A fitted model's guesses for real and hypothetical materials (not first-principles results).

ML-DFT-r2SCAN run on tetragonal ScNiPt2 intermetallic (P4/mmm) finished: shear-wave speed cs = 2.66 km s⁻¹
ML-DFT-HSE06 run on Ge4H2O4N2 (P21/c) finished: estimated band gap including spin-orbit coupling = 4.56 eV